Surrogate-model predictions

surrogate r2SCAN+rVV10 predicts that an orthorhombic Fe<sub>3</sub>Al<sub>2</sub>Si<sub>4</sub>(021)/NaCl-type ErAs(100) junction has a work of separation per unit area of 1.78 J m-2.
surrogate r2SCAN+rVV10 gives an α-Th(111)/L21 Co<sub>2</sub>FeAl(100) junction a work of separation per unit area of 4.22 J m-2.
surrogate r2SCAN+rVV10 predicts that Im-3m Ta(110) on Cmc21 Ge2ON2(110) (remark: this method failed a lab check: work of separation) has a work of separation per unit area of 2.87 J m-2.
surrogate r2SCAN+rVV10 predicts that Pm-3m TbHg(110) on P2/c ScNbO4(010) (remark: this method failed a lab check: work of separation) has a work of separation per unit area of 1.58 J m-2.
surrogate r2SCAN+rVV10 gives an orthorhombic Pt<sub>2</sub>Ge<sub>3</sub>(001)/orthorhombic Y<sub>3</sub>GaO<sub>6</sub>(110) junction (remark: this method failed a lab check: work of separation) a work of separation per unit area of 1.22 J m-2.
surrogate r2SCAN+rVV10 gives a tetragonal Mo<sub>2</sub>B(001)/cubic LaCd(100) junction a work of separation per unit area of 3.44 J m-2.
surrogate r2SCAN+rVV10 predicts that a β-Ta<sub>2</sub>N(10-10)/orthorhombic Cr<sub>3</sub>C<sub>2</sub>(001) junction has a work of separation per unit area of 4.56 J m-2.
surrogate r2SCAN+rVV10 gives CuPd(110) bonded to HfO<sub>2</sub>(110) (polar orthorhombic hafnia structure) (remark: this method failed a lab check: a work of adhesion's change between two substrates) an interface separation energy of 1.62 J m-2.
surrogate r2SCAN+rVV10 gives a tetragonal MnIr(112)/β-Mo<sub>2</sub>N(100) junction a work of separation per unit area of 3.61 J m-2.
surrogate r2SCAN+rVV10 predicts that a hexagonal Nb<sub>4</sub>AlC<sub>3</sub>(0001)/tetragonal BaS<sub>3</sub>(100) junction (remark: this method failed a lab check: work of separation) has a work of separation per unit area of 3.87 J m-2.
surrogate r2SCAN+rVV10 predicts that a cubic TiC(100)/cubic YNiBi(100) junction (remark: this method failed a lab check: work of separation) has a work of separation per unit area of 1.75 J m-2.
surrogate r2SCAN+rVV10 predicts that a half-Heusler LiAlGe(110)/hexagonal InN(11-20) junction has a work of separation per unit area of 1.62 J m-2.